Approximate values from a learned model for possibly hypothetical materials (not simulated directly):

Q: What does ML-HSE06 + SOC give for the junction between Al0.6875Ga0.3125P0.25Sb0.75 and GaSb, coherently strained to (001)-oriented InAs?
A: The predicted Eg(second layer) is 0.607 eV.